Predictions of a model fitted to DFT for real and hypothetical materials

Calculations on amorphous 44.8Al2O3-15.2P2O5-20.8SiO2-19.2BaO (mol%) with ML-r²SCAN+rVV10 (remark: a learned potential made the glass) yield a density of 3.11 g/cm³.
With ML-r²SCAN with HSE06's shift, we obtain for amorphous Zn54Sb25W16In5 oxide (remark: a learned potential made the glass; this method failed a lab check) a predicted Tauc gap of 3.46 eV.
Calculations on the largely disordered AlPt/Al2O3 interface with ML-r2SCAN (remark: a learned potential made the glass; this method failed a lab check) yield an effective work function of 4.23 eV.
With ML-r2SCAN, we obtain for the CaAg/N-terminated diamond(110) metal-semiconductor junction an interface energy of 4.50 J/m².
With ML-r2SCAN, we obtain for BaY4Si5O17 (space group P21/m, #11) an electronic permittivity of 3.03.
Calculations on the (010) surface of La2Se2S (space group C2/m) (from the bulk band edges) with ML-HSE06 yield an ionization potential of 5.33 eV.
With ML-r²SCAN+rVV10 with HSE06 band edges, we obtain for the rhombohedral NaYS2(10-14)/PbFCl-type BaHCl(001) heterojunction a valence offset (film less substrate) of 0.40 eV.
With ML-r²SCAN+rVV10, we obtain for amorphous Ag44Si32Mg24 oxide (remark: a learned potential made the glass) a density of 4.66 g/cm³.
With ML-r²SCAN+rVV10 with HSE06 band edges, we obtain for interstitial H in P2O5 (space group Pnma) (in the growth that favours it most) (remark: further charges may be stable) a formation energy with Fermi level in mid gap of 1.30 eV.
With ML-r2SCAN, we obtain for crystalline TiW on amorphous ZrO2 with 4.5 O/nm² between them (remark: a learned potential made the glass) a unrelaxed work of separation of 4.03 J/m².
With ML-HSE06, we obtain for H_i in wakefieldite (YVO4) (remark: further charges may be stable) a transition level above valence band (+1/0) of 3.24 eV.
With ML-r²SCAN+rVV10 with HSE06 band edges, we obtain for Nb_Mo in Mo2SeS3 (space group P3m1, #156) (remark: further charges may be stable) a transition level above valence band (0/-1) of 0.07 eV.